Estimated by a model fitted to DFT

| Formula | Symmetry | System | Functional | Remark | Result |
|---|---|---|---|---|---|
| α-Al2O3 | - | Ni at an interstitial site adjacent to P at a site normally held by Al | estimated HSE06 | shallow levels aren't counted | transition level above valence band (+4/+3) 1.95 eV |
| cubic diamond (C) | - | first-neighbour pair formed by a vacancy on the C sublattice and the Lu-on-C substitution | ML-HSE06 | shallow levels aren't counted | 0/-1 ionization level above the VBM 2.08 eV |
| wurtzite ZnO | P63mc | Ag on Zn's site next to Sr on Zn's site | ML-HSE06 | shallow levels aren't counted | +1/0 level relative to the VBM 0.27 eV |
| diamond cubic Si | - | 1NN complex of an interstitial Mn atom with the Al_Si substitutional defect | estimated HSE06 | shallow levels aren't counted | +1/0 thermodynamic level (from VBM) 0.88 eV |
| monoclinic Ga2O3 | - | beryllium interstitial beside boron substituting for gallium | ML-predicted HSE06 | shallow levels aren't counted | ε(+2/0) referenced to the valence band edge 3.98 eV |
| HfO2 | Pca21 | S_O-Y_Hf pair | ML-HSE06 | shallow levels aren't counted | +3/+1 ionization level above the VBM 1.6 eV |
| bixbyite In2O3 | - | Cu_i defect and a vacancy on the In sublattice side by side | surrogate HSE06 | shallow levels aren't counted | 0/-1 level relative to the VBM 1.84 eV |
| C-type Y2O3 | - | Cl on O's site next to Ge on Y's site | surrogate HSE06 | shallow levels aren't counted | ε(0/-1) referenced to the valence band edge 4.72 eV |